All values below are estimates from a machine-learned model of what the named method would give, not calculations or measurements. Some random noise has been added.

Turning to a complex of a single Sb atom replacing N and S occupying one N site at nearest-neighbour separation in β-Si3N4, the ML-predicted HSE06 pair binding strength (energy by which the neutral pair lies below its separate neutral constituents) amounts to 0.35 eV.
At the ML-predicted HSE06 level, the pairing energy (isolated neutral defects minus neutral pair, positive if bound) for germanium containing the Ru-on-Ge substitution and a single vanadium interstitial as nearest neighbours is 2.23 eV.
For a system consisting of interstitial Al located at the Si(001)/LaZn boundary (remark: an idealized interface), the ML-predicted r2SCAN segregation energy per dopant atom is -3.2 eV.
The value we adopt for the ML-predicted HSE06 interstitial trapping energy (energy before capture minus energy after, neutral charge states throughout) of the defect in germanium made by adding interstitial Nb to a dopant-vacancy complex of composition B4V is 4.90 eV.
